Approximate values: calculated results with some random noise added.

Q: What is the approximate DFT-HSE06 (5+/4+) defect level below the bottom of the conduction band for a complex of Fe incorporated on the Ga sublattice and N incorporated on the O sublattice in beta-gallia (remark: the host may rearrange around Fe_Ga–N_O(+5); Fe_Ga–N_O(+5) may not be converged; the host may rearrange around Fe_Ga–N_O(+4); Fe_Ga–N_O(+4) may not be converged)? A: about 3.87 eV.
In approximate DFT-HSE06, the (0/-) defect level below the bottom of the conduction band associated with a complex of substitutional Au and substitutional B in Si (elemental silicon) is 0.86 eV.
Property: (2+/+) defect level below the bottom of the conduction band; system: a complex of S incorporated on the N sublattice and a N interstitial in GaN (gallium(III) nitride) (remark: the host may rearrange around S_N–N_i(+2)); approximate DFT-HSE06 value: 2.70 eV.
What does approximate DFT-HSE06 give for the (2+/+) defect level below the bottom of the conduction band of an O vacancy in rhombohedral lanthanum aluminum oxide (R-3c)? 2.15 eV.
Using approximate DFT-HSE06, we find that the (2+/0) defect level below the bottom of the conduction band for a complex of O incorporated on the P sublattice and an interstitial H atom in GaP (gallium(III) phosphide) is about 1.75 eV.
Applied to Ba on Hf's site next to Ca on Hf's site in monoclinic HfO2 (P21/c) (remark: the host may rearrange around Ba_Hf–Ca_Hf(+1); a lower state of Ba_Hf–Ca_Hf(+1) may be missing; the host may rearrange around Ba_Hf–Ca_Hf(0)), approximate DFT-HSE06 gives the (+/0) defect level below the bottom of the conduction band as 5.10 eV.
The (2+/+) defect level below the bottom of the conduction band obtained with approximate DFT-HSE06 for a complex of Al incorporated on the Mg sublattice and Sc incorporated on the Mg sublattice in MgO (magnesia) is about 0.97 eV.
Within the approximate DFT-HSE06 approximation, the (-/2-) defect level below the bottom of the conduction band for a complex of Al incorporated on the Ga sublattice and a Ga vacancy in GaN (gallium(III) nitride) takes the value about 1.2 eV.
For the (0/-) defect level below the bottom of the conduction band for Cl on S's site next to interstitial H in 2H-WS2 (P63/mmc), the approximate DFT-HSE06 value is 0.7 eV.
Our approximate DFT-HSE06 estimate of the (-/2-) defect level below the bottom of the conduction band for an oxygen divacancy in cubic scandium(III) oxide (Ia-3) (remark: at or just beyond a band edge in HSE06) is about 0.0 eV.
The approximate DFT-HSE06 functional places the (6+/3+) defect level below the bottom of the conduction band for a complex of C incorporated on the O sublattice and an O vacancy in monoclinic HfZrO4 (hafnium zirconate) (Pc, an ordered alloy) (remark: the host may rearrange around C_O–v_O(+6); C_O–v_O(+6) may not be converged) at about 2.81 eV.
Approximate DFT-HSE06 | La on Hf's site next to a vacancy of O in HfO2 (Pca21) | (+/0) defect level below the bottom of the conduction band | 1.82 eV
In this work, the (+/0) defect level below the bottom of the conduction band for a complex of Se incorporated on the P sublattice and Sn incorporated on the In sublattice in InP (indium(III) phosphide) at the approximate DFT-HSE06 level is 0.14 eV.
For reference, the approximate DFT-HSE06 (2+/+) defect level below the bottom of the conduction band for a complex of Ti incorporated on the Hf sublattice and an interstitial N atom in monoclinic hafnium dioxide (P21/c) (remark: Ti_Hf–N_i can rearrange into a lower defect) is 4.01 eV.
